Estimated by a model fitted to DFT

- alpha-quartz SiO2 (P3221), Be on Si's site next to Fe on Si's site: surrogate HSE06 hybrid DFT (remark: shallow levels aren't counted) (0/−) thermodynamic transition level above the valence band edge 2.22 eV
- baddeleyite-type HfO2, Ba-P pair (BaHf–PHf): ML-HSE06 hybrid DFT (remark: shallow levels aren't counted) (+/−) thermodynamic transition level above the valence band edge 1.57 eV
- diamond cubic Si (Fd-3m), Ag on Si's site next to Bi on Si's site: ML-predicted HSE06 hybrid DFT (remark: shallow levels aren't counted) (+/0) thermodynamic transition level above the valence band edge 0.33 eV
- wurtzite ZnO, Al-Si pair (AlZn–SiO): surrogate HSE06 hybrid DFT (remark: shallow levels aren't counted) (3+/+) thermodynamic transition level above the valence band edge 0.45 eV